crystal; space group; method; remark; estimated electronic band gap [eV]
Ho3ScTe6; R-3; ML-DD-RSH-CAM; 4f levels left out; 1.80